compound, symmetry, functional, electron polaron mass [m_e]
HfSnO4, Cmmm, ML-DFT-r2SCAN, 0.47
BaMn2OSe2, P4/mmm, ML-DFT-r2SCAN, 0.73
Cs7K7BS8, P-1, ML-r2SCAN+rVV10 and r2SCAN, 0.96
Ba2LiAgBi2S6, Cmcm, ML-DFT-r2SCAN, 0.56
Li3PO4, I4/mmm, ML-DFT-r2SCAN, 0.96
ordered Na0.5Li0.5GaTe2, I-4, ML-r2SCAN+rVV10 and r2SCAN, 0.42
Mg2ZrO4, Imma, ML-DFT-r2SCAN, 1.78
ScTlAs4S8, Pnma, ML-r2SCAN+rVV10 and r2SCAN, 0.99
SrPdTeO6, Cc, ML-DFT-r2SCAN, 6.6
Lu3BS6, Cmc21, ML-DFT-r2SCAN, 1.42
C12H8N2O4Zn, Fdd2, ML-DFT-r2SCAN, 11.7
ordered Hf0.5Ti0.5O2, I41md, ML-DFT-r2SCAN, 7.4
Rb2LiAlF6, Fm-3m, ML-DFT-r2SCAN, 1.40
ordered BeSe0.875S0.125, F-43m, ML-DFT-r2SCAN, 0.401
InSn3BiO9, I-4m2, ML-DFT-r2SCAN, 0.76
La3Y9In4S24, P-31m, ML-r2SCAN+rVV10 and r2SCAN, 1.01
Sr2ZnP2, Cmc21, ML-DFT-r2SCAN, 0.329
La2Sc3GaO9, Pm, ML-DFT-r2SCAN, 2.33
Er(SeO3)F, P21/c, ML-DFT-r2SCAN, 4.5
Na5VS4F2, C2/m, ML-DFT-r2SCAN, 4.7
CsK5Mg6F18, P1, ML-r2SCAN+rVV10 and r2SCAN, 1.68
Na3Ca3GaP4, P63mc, ML-DFT-r2SCAN, 0.397
La4Y6Te6S9, C2/c, ML-r2SCAN+rVV10 and r2SCAN, 0.96
gallium bromide, C2/m, ML-r2SCAN+rVV10 and r2SCAN, 0.82